ML estimates.

Within ML-r2SCAN meta-GGA, Mg3O8(0 1 0) (space group #8) (from the bulk band edges) is found to have an ionization energy of 5.76 eV.
Y as a dilute alloying solute in iridium (Ir) (space group #225) was studied in ML-r2SCAN meta-GGA, where its heat of solution from its element equals -0.72 eV.
Within ML-r²SCAN+rVV10, amorphous Sc74Y26 oxide (remark: a learned potential made the glass) is found to have a formation energy of -3.77 eV/atom.
Cu2RhSr (space group #166) was studied in ML-r2SCAN meta-GGA, where its predicted band gap equals 0.00 eV.
Within ML-r2SCAN meta-GGA, InFe2Tm6(1 0 0) (space group #71) is found to have an adsorption energy of H by r2SCAN of -1.13 eV.
Within ML-r²SCAN+rVV10, Ba4GeTe2 (space group #122) (300 K) is found to have an isotopically pure lattice thermal conductivity of 1.12 W/(m K).
Within an ML model of a dielectric-dependent hybrid + spin-orbit coupling, KTa0.25Nb0.75O3/YInO3 on Ba0.5Sr0.5TiO3(001) (remark: this method failed a lab check) is found to have an electron barrier from the first layer into the second of 1.92 eV.
Within ML-r²SCAN+rVV10 with HSE06 band edges, Cd on Te's site in Ca3CdTe4 (space group P-43m) (remark: further charges may be stable) is found to have a transition level above valence band (+1/0) of 1.71 eV.
Within ML-r²SCAN with HSE06's shift, amorphous Bi64Si23Ni13 oxynitride with 47% N (remark: a learned potential made the glass; this method failed a lab check) is found to have a predicted Tauc gap of 2.55 eV.
Within ML-r2SCAN meta-GGA, AlIrReTa (space group #216) is found to have a formation energy of -0.68 eV/atom.
MnRb2BaO4 (space group #4) was studied in ML-r²SCAN+U, where its mean electron effective mass equals 13.0 m_e.
Within ML-r2SCAN meta-GGA, a neutral O vacancy in Cu23PdO24 (space group P-1) (O-rich) is found to have a formation energy of 2.24 eV.
The O_{As} defect in MgAs2 (space group #98) was studied in ML-r²SCAN with HSE06 band edges (remark: further charges may be stable), where its transition level above valence band (+1/0) equals 0.46 eV.
the PdSi/BeTe (110) metal-semiconductor junction was studied in ML-r2SCAN meta-GGA, where its interface energy equals 0.98 J/m².
Li2Pr3Mn14H22S2O22 (space group P-1) was studied in ML-r²SCAN+rVV10 (remark: 4f levels left out), where its predicted band gap equals 1.68 eV.
Within ML-r²SCAN+rVV10 with HSE06 band edges, the CuPd (110)/BaO-terminated BaTiO3 (001) interface is found to have an electron barrier of 1.97 eV.
Within ML-r2SCAN meta-GGA, ordered Ba1.5Sr1.5SbN(1 0 0) (space group #221) is found to have a surface energy of 0.53 J/m2.
Within ML-r2SCAN meta-GGA, ZrC on Si(111) is found to have an interface energy of 0.77 J/m².
Within ML-r²SCAN+rVV10, amorphous (TiO2)0.715(WO3)0.249(Al2O3)0.036 (remark: a learned potential made the glass) is found to have a formation energy of -2.95 eV/atom.
the MoN/AlP (110) metal-semiconductor junction was studied in ML-r2SCAN meta-GGA, where its interface energy equals -2.49 J/m².
Within ML-r²SCAN with HSE06 band edges, the Zr_{Sc} defect in scandium niobate (ScNbO4) (space group #13) (growth conditions giving the lowest defect formation energy) (remark: further charges may be stable) is found to have a formation energy with Fermi level in mid gap of -1.39 eV.
Within an ML model of a dielectric-dependent hybrid + spin-orbit coupling, β-(InxGa1−x)2O3 (x = 0.25)/β-AlInxGa1−xO3 (x = 0.25) grown on β-Al1.5Ga0.5O3(−201) (remark: this method failed a lab check) is found to have a hole barrier from the first layer into the second of 0.40 eV.
the MoPt2Si3/Si (111) metal-semiconductor junction, with Sb segregation was studied in ML-r2SCAN meta-GGA, where its interface energy equals 0.75 J/m².
Within ML-r2SCAN meta-GGA, a-SiO2/(Gd,V)Ox/a-HfO2 (Gd:V = 75:25 in the interlayer) (remark: a learned potential made the glass; this method failed a lab check; the HfO2 is largely crystalline) is found to have a threshold shift of -0.342 V.